Machine-learning estimates, not calculations

* Pnma SrCaSi(001) covered by Fd3̄m ScNi₂(111): ML-predicted r2SCAN+rVV10 (remark: this method failed a lab check: work of separation) work of separation 2.49 J/m2
* Fdd2 PtF₄(010) covered by Fm3̄m YB₁₂(111): ML-predicted r2SCAN+rVV10 (remark: this method failed a lab check: work of separation) work of separation 4.29 J/m2